ML estimates:

When amorphous SiO2/HfO2 with an oxide layer of 75% Ca and 25% Ce is calculated with ML-r2SCAN (remark: a learned potential made the glass; this method failed a lab check; the HfO2 is largely crystalline), the V_th shift is -0.752 V.
When an amorphous SiO2/HfO2 stack with an oxide layer whose cations are 75% tellurium and 25% lanthanum is calculated with ML-r2SCAN (remark: a learned potential made the glass; this method failed a lab check; the HfO2 is largely crystalline), the V_th shift is -0.728 V.
When amorphous SiO2/HfO2 with an oxide layer of 75% La and 25% Li is calculated with ML-r2SCAN (remark: a learned potential made the glass; this method failed a lab check; the HfO2 is largely crystalline), the V_th shift is -0.745 V.
When an amorphous SiO2/HfO2 stack with an oxide layer whose cations are 75% barium and 25% indium is calculated with ML-r2SCAN (remark: a learned potential made the glass; this method failed a lab check; the HfO2 is largely crystalline), the V_th shift is -1.149 V.
When an amorphous SiO2/HfO2 stack with an oxide layer whose cations are 50% boron and 50% strontium is calculated with ML-r2SCAN (remark: a learned potential made the glass; this method failed a lab check; the HfO2 is largely crystalline), the V_th shift is -0.783 V.
When an amorphous SiO2/HfO2 stack with an oxide layer whose cations are 50% boron and 50% dysprosium is calculated with ML-r2SCAN (remark: a learned potential made the glass; this method failed a lab check; the HfO2 is largely crystalline), the V_th shift is -0.260 V.
We ran ML-r2SCAN on amorphous SiO2/HfO2 with an oxide layer of 75% Ba and 25% Nd (remark: a learned potential made the glass; this method failed a lab check; the HfO2 is largely crystalline) and found that its V_th shift is -1.200 V.
When an amorphous SiO2/HfO2 stack with an oxide layer whose cations are 50% thulium and 50% tantalum is calculated with ML-r2SCAN (remark: a learned potential made the glass; this method failed a lab check; the HfO2 is largely crystalline), the V_th shift is -0.085 V.
When an amorphous SiO2/HfO2 stack with an oxide layer whose cations are 75% terbium and 25% niobium is calculated with ML-r2SCAN (remark: a learned potential made the glass; this method failed a lab check; the HfO2 is largely crystalline), the V_th shift is -0.285 V.
When amorphous SiO2/HfO2 with an oxide layer of Th, at 3.6×10¹⁴ cations/cm² is calculated with ML-r2SCAN (remark: a learned potential made the glass; this method failed a lab check; the HfO2 is largely crystalline), the V_th shift is -0.413 V.
We ran ML-r2SCAN on an amorphous SiO2/HfO2 stack with an oxide layer whose cations are 75% scandium and 25% magnesium (remark: a learned potential made the glass; this method failed a lab check; the HfO2 is largely crystalline) and found that its V_th shift is -0.185 V.
When amorphous SiO2/HfO2 with a dipole layer of Ti oxide (10.9×10¹⁴ cations/cm²) is calculated with ML-r2SCAN (remark: a learned potential made the glass; this method failed a lab check; the HfO2 is largely crystalline), the V_th shift is -0.090 V.
We ran ML-r2SCAN on an amorphous SiO2/HfO2 stack with an oxide layer whose cations are 75% technetium and 25% tellurium (remark: a learned potential made the glass; this method failed a lab check; the HfO2 is largely crystalline) and found that its V_th shift is -0.336 V.
We ran ML-r2SCAN on an amorphous SiO2/HfO2 stack with an oxide layer whose cations are 75% protactinium and 25% strontium (remark: a learned potential made the glass; this method failed a lab check; the HfO2 is largely crystalline) and found that its V_th shift is -0.366 V.
We ran ML-r2SCAN on amorphous SiO2/HfO2 with an oxide layer of 50% Sn and 50% Ti (remark: a learned potential made the glass; this method failed a lab check; the HfO2 is largely crystalline) and found that its V_th shift is -0.115 V.
When amorphous SiO2/HfO2 with an oxide layer of Au, at 10.9×10¹⁴ cations/cm² is calculated with ML-r2SCAN (remark: a learned potential made the glass; this method failed a lab check; the HfO2 is largely crystalline), the V_th shift is -0.607 V.